Estimated by a model fitted to DFT

monoclinic ZrO2 (P21/c), Ga incorporated on the Zr sublattice paired with Ag incorporated on the Zr sublattice (Ga_Zr–Ag_Zr) by estimated HSE (remark: shallow levels aren't counted) -> donor ionization energy (1+/0) 4.76 eV
β-Si3N4 (P63/m), Ga on Si's site next to a vacancy of Si by surrogate HSE (remark: shallow levels aren't counted) -> (1−/2−) double acceptor level below the conduction band 4.08 eV
molybdenite (MoS2) (P63/mmc), S vacancy paired with N incorporated on the S sublattice (V_S–N_S) by ML-predicted HSE (remark: shallow levels aren't counted) -> (1−/2−) double acceptor level below the conduction band 0.41 eV
wurtzite GaN (P63mc), C on N's site next to Ga on N's site by ML-predicted HSE (remark: shallow levels aren't counted) -> donor ionization energy (1+/0) 1.32 eV
HfSiO4 (I41/amd), P incorporated on the O sublattice paired with B incorporated on the Si sublattice (P_O–B_Si) by ML-estimated HSE (remark: shallow levels aren't counted) -> (1−/2−) double acceptor level below the conduction band 3.26 eV